## tetragonal IrNiP2Ru4Sc2 in P4/mbm, no. 127
ML-DFT-r2SCAN results
incompressibility: 226 GPa

## tetragonal Ac2CdO4 in I4/mmm, no. 139
ML-DFT-r2SCAN results
incompressibility: 123 GPa

## orthorhombic PdPtZr4 in Cmmm, no. 65
ML-DFT-r2SCAN results
incompressibility: 140 GPa

## tetragonal BaHO2 in P4/mmm, no. 123
ML-DFT-r2SCAN results
incompressibility: 61 GPa

## orthorhombic CoIr4Ru in Amm2, no. 38
ML-DFT-r2SCAN results
incompressibility: 333 GPa

## tetragonal CdO4Sc2 in I4_1/a, no. 88
ML-r²SCAN+rVV10 results
incompressibility: 157 GPa

## rhombohedral Mg3Rh2Ti3 in R-3m, no. 166
ML-DFT-r2SCAN results
incompressibility: 99 GPa

## Co5NiBi5O16 in R-3m
ML-r²SCAN+U+rVV10 results
incompressibility: 134 GPa

## orthorhombic CoGe4Mn11 in Pmm2, no. 25
ML-DFT-r2SCAN results
incompressibility: 87 GPa

## cubic FePbYb in F-43m, no. 216
ML-DFT-r2SCAN results
incompressibility: 57 GPa

## monoclinic Ba4Ge3O10 in Pc, no. 7
ML-DFT-r2SCAN results
incompressibility: 58 GPa

## trigonal AlTc16Y3Zr4 in P3m1, no. 156
ML-DFT-PBEsol results
incompressibility: 209 GPa

## rhombohedral B29Cr8Mn7Y7 in R3m, no. 160
ML-DFT-PBEsol results
incompressibility: 222 GPa

## tetragonal Ag2Pd2Zn in I4/mmm, no. 139
ML-DFT-r2SCAN results
incompressibility: 135 GPa

## monoclinic CrMo2NiO10Zn2 in C2/c, no. 15
ML-DFT-r2SCAN results
incompressibility: 149 GPa

## orthorhombic AsCaK in Pnma, no. 62
ML-r²SCAN+rVV10 results
incompressibility: 29.2 GPa

## Rb2ZrN2 in C2/m
ML-r²SCAN+rVV10 results
incompressibility: 42.8 GPa

## orthorhombic Mn3O8PdSr in Fddd, no. 70
ML-DFT-r2SCAN results
incompressibility: 109 GPa

## monoclinic Bi3LiTe5 in C2/m, no. 12
ML-r²SCAN+rVV10 results
incompressibility: 30.3 GPa

## monoclinic Er2K3Li3O16V4 in P2_1/c, no. 14
ML-DFT-r2SCAN results
incompressibility: 58 GPa

## orthorhombic CrN3Ti2 in Immm, no. 71
ML-DFT-r2SCAN results
incompressibility: 277 GPa

## Na3Ca2Zn2Al3S10 in I-42d
ML-DFT-r2SCAN results
incompressibility: 46.3 GPa

## trigonal Hf15N33Na7Si8 in P-3m1, no. 164
ML-DFT-r2SCAN results
incompressibility: 154 GPa

## tetragonal As2Ge3SZn2 in P-4m2, no. 115
ML-r²SCAN+rVV10 results
incompressibility: 74 GPa

## hexagonal BiCaO6Rh in P6_3/mmc, no. 194
ML-DFT-r2SCAN results
incompressibility: 94 GPa

## monoclinic ScTi2Zn2 in C2/m, no. 12
ML-DFT-r2SCAN results
incompressibility: 94 GPa

## cubic Ag2MoO4 in Fd-3m, no. 227
ML-r²SCAN+U results
incompressibility: 88 GPa

## Na2Sr3ThS6 in C2/m
ML-r²SCAN+rVV10 results
incompressibility: 45.8 GPa

## cubic BRh6Sr2 in Fm-3m, no. 225
ML-DFT-r2SCAN results
incompressibility: 145 GPa

## RbNa2Pt8 in P63/mmc
ML-DFT-r2SCAN results
incompressibility: 139 GPa

## triclinic Cd2V2P6O18·14H2O in P1, no. 1
ML-r²SCAN+U results
incompressibility: 44.5 GPa

## tetragonal Co3Ge2S in P4/mmm, no. 123
ML-DFT-r2SCAN results
incompressibility: 120 GPa